# Neural-network predictions for real and hypothetical materials (not simulated directly)

With ML-r2SCAN+rVV10, we obtain for Ga(010) on NiGe(011) (MnP structure) (remark: this method failed a lab check) a work of separation of 2.0 J/m².
With ML-r2SCAN+rVV10, we obtain for monoclinic BiAsSe4 (No. 4) an energy of formation of -0.2 eV per atom.
With ML-r²SCAN, we obtain for tetragonal Zr2VPtN (No. 123) an energy of formation of -1.2 eV per atom.
With ML-r²SCAN, we obtain for hexagonal Nb4InC2Bi (No. 187) an estimated band gap of 0.0 eV.
Calculations on silver on the gallium site in tetragonal AgGaS2 (No. 122) with ML-HSE (remark: further charges may be stable) yield a transition level above valence band (0/-1) of 0.6 eV.
With ML-r²SCAN, we obtain for CoPd4Al5 (P4/mmm) an energy of formation of -0.8 eV per atom.
Calculations on the (101) surface of Tb4PtZn3 (P4/mmm) with ML-r²SCAN yield a work function of 3.2 eV.
With an ML model of the study of adsorption in HSE06+D4 (starting from r2SCAN's structures), we obtain for the (110) face of tetragonal Sr2ZnIn (No. 123) an adsorption energy of Cl by HSE06+D4 of -2.7 eV.
With ML-r²SCAN, we obtain for the (10-11) surface of BaZn2SnS4 (P3121) (from the bulk band edges) an ionization potential of 4.8 eV.
Calculations on the (10-12) face of trigonal Fe3Ca2Si (No. 164) with ML-BEEF-vdW, on RPBE's structures yield an adsorption energy of H by BEEF-vdW of -0.6 eV.
With ML-r2SCAN+rVV10 with HSE06 band edges, we obtain for the Ta2C(0001)/As2O5(100) interface (remark: this method failed a lab check) an electron barrier of 0.1 eV.
Calculations on Si on B's site in TbB2O4F (P32) with ML-DD-RSH-CAM (remark: further charges may be stable; 4f levels left out) yield a transition level above valence band (0/-1) of 7.6 eV.
With ML-r2SCAN+rVV10 with HSE06 band edges, we obtain for LuNiSb(110) deposited on AlP(110) a valence offset (film less substrate) of 1.5 eV.
Calculations on trigonal Fr3AmRh2O6 (No. 164) with ML-r²SCAN yield a mean electron mass of 11 electron masses.
With ML-RPBE, we obtain for the (101) face of monoclinic Mn6Fe2TaN9 (No. 12) an adsorption energy of H by RPBE of -0.3 eV.
With ML-r²SCAN, we obtain for BaSr4Ca4Zn7 (Fm-3m) a shear modulus of 18 GPa.
With ML-r2SCAN+rVV10 with HSE06 band edges, we obtain for Fe(110) on SiC(110) (zinc blende structure) an electron barrier of 0.5 eV.
Calculations on the (111) surface of Cu3Fe (Pm-3m) with an ML model of the study of adsorption in HSE06+D4 (starting from r2SCAN's structures) yield an adsorption energy of CO by HSE06+D4 of -1.4 eV.
With ML-r2SCAN with HSE06's shift, we obtain for Si0.67Zr0.33O2 glass (remark: a learned potential made the glass; this method failed a lab check) an estimated Tauc gap of 5.8 eV.
With ML-r2SCAN on a learned potential's paths, we obtain for migration of the nitrogen vacancy in orthorhombic GaCN2 (No. 26) (ion charge: -3, path: the easiest) a migration barrier of 1.5 eV.
Calculations on triclinic Zr12Ti2AlSi2SbN8 (No. 2) with ML-r²SCAN yield an estimated band gap of 0.0 eV.
Calculations on tetragonal Zr2TaCN2 (No. 139) with ML-r²SCAN yield an estimated band gap of 0.0 eV.
Calculations on the neutral nickel vacancy in orthorhombic NaNiIn2 (No. 63) (nickel-rich environment) with ML-r²SCAN yield a defect formation energy of 0.5 eV.
Calculations on the (100) surface of K3NaTe2 (Pmn21) with ML-r²SCAN yield a surface energy of 0.2 J/m².
With ML-r²SCAN, we obtain for rhombohedral Sr2Ca6Ni16MoPd3 (No. 160) a plasma frequency of 2.0 eV.
Calculations on orthorhombic BaCuAl6 (No. 44) with ML-r²SCAN yield a bulk modulus of 67 GPa.
Calculations on the (100) surface of YLuSc2O6 (Pmc21) with ML-r²SCAN yield an ionization potential of 5.7 eV.
With ML-r²SCAN, we obtain for the Al2O3–largely disordered PtZr interface (remark: a learned potential made the glass) a unrelaxed work of separation of 3.6 J/m².
With ML-r2SCAN+U, we obtain for Fe2NaTaO6 (Pna21) a shear modulus of 76 GPa.
Calculations on In0.5Ga0.5As/ZnSe0.8125Te0.1875 on Ge(110) with ML-HSE06+SOC (remark: this method failed a lab check) yield a hole barrier from the first layer into the second of 0.8 eV.
Calculations on BeS(110) deposited on CuBSe2(110) with ML-r2SCAN+rVV10 with HSE06 band edges yield a valence offset (film less substrate) of -1.8 eV.
With ML-r²SCAN, we obtain for Al5P3Se3 (R-3c) a mean electron mass of 0.4 electron masses.